Learned estimates of DFT results for materials that may not exist:

ML-r2SCAN with hybrid band edges run on Ti0.7Al0.3O1.85/single-layer MoTe2 stack (remark: a learned potential made the glass; this method failed a lab check) finished: conduction band discontinuity ΔEc (positive if higher in Ti0.7Al0.3O1.85) = 0.14 eV
ML-r2SCAN+U on a learned potential's paths run on LiCoThO4 [Imma, #74], lithium vacancy (v_Li) diffusion, ion charge: 1, path: the easiest finished: migration barrier = 0.69 eV
ML-r2SCAN+rVV10 run on Bi6Te5Br20N4 [C2/c, #15] finished: shear modulus G = 7.5 GPa
ML-r2SCAN+rVV10 with HSE06 band edges run on orthorhombic Rb2P3(111)/cubic InP(110) interface finished: valence band discontinuity ΔEv (positive if higher in Rb2P3) = 0.83 eV
ML-r²SCAN run on Hf2Be3Ge (20-21) [P6_3/mmc, #194] finished: γ_surf = 2.07 J/m^2
ML-r2SCAN+rVV10 run on amorphous Si88B7Zn5 oxide (remark: a learned potential made the glass) finished: density = 2.26 g/cm^3
ML-r2SCAN+rVV10 run on Fm-3m TmN(100) on I-42d ZnSiAs2(100) (remark: this method failed a lab check) finished: work of separation per unit area = 0.74 J/m^2
ML-r²SCAN run on amorphous SiO2/HfO2 with an oxide layer of 75% Ga and 25% Po (remark: a learned potential made the glass; this method failed a lab check; the HfO2 is largely crystalline) finished: ΔVT = -0.291 V